Rough figures, taken from calculations and perturbed at random

formula; case; theory; remark; result
monoclinic HfO2; Ca on Hf's site next to interstitial H; approximate HSE06; "the host may rearrange around Ca_Hf–H_i(+2); the host may rearrange around Ca_Hf–H_i(+1)"; energy of the +2/+1 transition above the valence band top -0.27 eV
4H-SiC; Mg on the Si sublattice paired with Si on the C sublattice at nearest-neighbour distance; approximate HSE06; Mg_Si–Si_C(+4) may not be converged; energy of the +4/+3 transition above the valence band top 0.91 eV
GaN; +4 state of Ge atom at an interstitial site, wurtzite; approximate r2SCAN; In r2SCAN a form with the displaced host atom further from the guest, or the host further rearranged, lies up to 0.5 eV below the lowest compact form; migration energy (within the (0 0 1) plane) 2.75 eV
α-Al2O3; nearest-neighbor pair of a Zr atom occupying an Al site and a F atom occupying an O site; approximate HSE06; some electrons of F_O–Zr_Al(-3) may be the host's own; binding energy (positive if they attract) (Fermi level at the conduction band's bottom) 2.74 eV